Machine-learning estimates, not calculations

film of Sc₄C₃(100) on K₂PtCl₄(001) / ML-r2SCAN+rVV10 / work of separation: 2 J m⁻²